Q: What does ML-DFT-HSE06 give for CaTiN2 (P21/c)?
A: The predicted minimum direct band gap is 2.9 eV.

Q: What does ML-DFT-HSE06 give for KNaGeF6 (Pnma)?
A: The predicted minimum direct band gap is 8.6 eV.

Q: What does ML-DFT-r2SCAN give for SrNi$_2$Sc$_6$O$_{12}$ (No. 14)?
A: The predicted minimum direct band gap is 2.6 eV.

Task: estimate the ML-DFT-r2SCAN result for DyTm$_3$O$_6$ (No. 206) (remark: 4f levels left out).
Answer: predicted minimum direct band gap 4.4 eV

Task: estimate the ML-r2SCAN+U+rVV10 result for RhMnF8 (P21/c).
Answer: predicted minimum direct band gap 0.6 eV

Q: What does ML-r2SCAN+rVV10 give for Cs2Hg3Si2S8 (C2)?
A: The predicted minimum direct band gap is 2.6 eV.

Task: estimate the ML-r2SCAN+U result for TlCaF$_4$ (No. 15).
Answer: predicted minimum direct band gap 2.3 eV

Task: estimate the ML-DFT-r2SCAN result for InCu$_2$AcO$_4$ (No. 47).
Answer: predicted minimum direct band gap 1.1 eV

Task: estimate the ML-r2SCAN+rVV10 result for Ca$_2$I$_3$F (No. 12).
Answer: predicted minimum direct band gap 4.1 eV

Q: What does ML-DFT-HSE06 give for ScIrTaO$_6$ (No. 102)?
A: The predicted minimum direct band gap is 1.6 eV.

Q: What does ML-r2SCAN+rVV10 give for CsRbIn$_8$Cl$_{10}$ (No. 87)?
A: The predicted minimum direct band gap is 2.3 eV.

Task: estimate the ML-r2SCANh result for AlSc$_2$As$_3$ (No. 36).
Answer: predicted minimum direct band gap 1.3 eV

Task: estimate the ML-r2SCAN+rVV10 result for Na$_2$HfGeO$_5$ (No. 33).
Answer: predicted minimum direct band gap 4.1 eV

Task: estimate the ML-DFT-r2SCAN result for K$_3$Li$_3$ErAs$_3$ (No. 51) (remark: 4f levels left out).
Answer: predicted minimum direct band gap 1.4 eV

Q: What does ML-DFT-HSE06 give for Ca$_2$Zr$_3$CdC$_6$O$_{24}$ (No. 139)?
A: The predicted minimum direct band gap is 4.8 eV.

Q: What does ML-DFT-r2SCAN give for RaCdO$_2$ (No. 129)?
A: The predicted minimum direct band gap is 1.7 eV.

Q: What does ML-DFT-r2SCAN give for Sc$_3$In$_2$N$_5$ (No. 139)?
A: The predicted minimum direct band gap is 1.0 eV.

Q: What does ML-r2SCAN+rVV10 give for C$_{12}$H$_{21}$F$_2$NO$_3$Ge (No. 4)?
A: The predicted minimum direct band gap is 4.5 eV.

Q: What does ML-DFT-HSE06 give for TlPbPdCl6 (P312)?
A: The predicted minimum direct band gap is 1.2 eV.

Task: estimate the ML-DFT-r2SCAN result for Ba$_3$AlAs$_3$ (No. 64).
Answer: predicted minimum direct band gap 1.0 eV

Q: What does ML-DFT-r2SCAN give for lithium hexafluorotitanate (Li$_2$TiF$_6$) (No. 163)?
A: The predicted minimum direct band gap is 5.4 eV.

Q: What does ML-DFT-HSE06 give for BiAsTe$_3$ (No. 11)?
A: The predicted minimum direct band gap is 1.0 eV.

Q: What does ML-DFT-r2SCAN give for NaLiC$_2$O$_4$·8H$_2$O (No. 2)?
A: The predicted minimum direct band gap is 5.2 eV.

Task: estimate the ML-r2SCAN+U result for NaCu$_2$GdF$_8$ (No. 5).
Answer: predicted minimum direct band gap 2.9 eV

Q: What does ML-GW (G0W0@r2SCAN) give for Mg$_{15}$PdS$_4$O$_{12}$ (No. 146)?
A: The predicted minimum direct band gap is 2.8 eV.

Q: What does ML-r2SCAN+rVV10 give for C$_{16}$H$_{32}$LuN$_{14}$O$_6$ (No. 2)?
A: The predicted minimum direct band gap is 3.0 eV.

Task: estimate the ML-DFT-HSE06 result for Tl$_3$MnNp$_2$Se$_6$ (No. 12).
Answer: predicted minimum direct band gap 1.2 eV

Task: estimate the ML-DFT-HSE06 result for AgKSe$_2$ (No. 59).
Answer: predicted minimum direct band gap 1.3 eV

Task: estimate the ML-DFT-HSE06 result for Al$_3$Rb$_2$PuO$_6$ (No. 12).
Answer: predicted minimum direct band gap 2.0 eV

Q: What does ML-DFT-HSE06 give for SrPuF6 (R-3m)?
A: The predicted minimum direct band gap is 4.1 eV.

Q: What does ML-DFT-HSE06 give for RbLiV$_2$O$_6$ (No. 15)?
A: The predicted minimum direct band gap is 4.7 eV.

Q: What does ML-r2SCAN+rVV10 give for C$_9$Br$_{14}$N$_2$O$_2$ (No. 2)?
A: The predicted minimum direct band gap is 2.8 eV.